Surrogate-model predictions

4H-SiC, Al-F pair (Al$_\text{Si}$–F$_\text{i}$); ML-HSE06 hybrid DFT; pairing energy (isolated defects minus complex) for (Al$_\text{Si}$-F$_\text{i}$)′′ from Al$_\text{Si}$′ + F$_\text{i}$′ -0.27 eV
monoclinic HfO$_2$, In-Co pair (In$_\text{Hf}$–Co$_\text{i}$); ML-predicted HSE06 hybrid DFT; pairing energy (isolated defects minus complex) for (In$_\text{Hf}$-Co$_\text{i}$)$^{••}$ from In$_\text{Hf}$′ + Co$_\text{i}^{•••}$ 1.11 eV
alpha-quartz SiO$_2$ (space group P3$_2$21, trigonal), vacancy-Fe pair (v$_\text{O}$–Fe$_\text{i}$); estimated HSE06 hybrid DFT (remark: shallow levels aren't counted); (0/1-) level's depth below the conduction band minimum 0.66 eV
diamond cubic Si (space group Fd-3m), As on Si's site next to interstitial Cr; ML-predicted HSE06 hybrid DFT; pairing energy (isolated defects minus complex) for (As$_\text{Si}$-Cr$_\text{i}$)$^{•}$ from As$_\text{Si}^{•}$ + Cr$_\text{i}^{×}$ 0.11 eV